- In electrode on amorphous Al2O3: ML-r²SCAN (remark: a learned potential made the glass; this method failed a lab check) effective work function 3.90 eV
- Y3Ba electrode on amorphous HfSiO4: ML-r²SCAN (remark: a learned potential made the glass; this method failed a lab check) effective work function 3.61 eV